Machine-learning estimates, not calculations

o-HfO2 [Pca21], Ca_Hf-Mg_Hf pair by surrogate DFT-HSE06 (remark: shallow levels aren't counted) → E(2−/4−) - E_VBM 1.89 eV